Surrogate-model predictions

{"compound": "monoclinic HfO2", "space_group": "P21/c", "system": "Cu atom at an interstitial site paired with an extra, interstitial Ni atom", "method": "ML-estimated HSE06", "complex binding energy with E_F at the conduction band's bottom [eV]": 0.42}
{"compound": "4H-SiC", "space_group": "P6_3mc, No. 186", "system": "pair made of a carbon monovacancy and vanadium in an interstitial position", "method": "estimated HSE06", "pairing energy (energy cost of separating the pair) for (V_C–vanadium_i)× from V_C× + vanadium_i× [eV]": 3.89}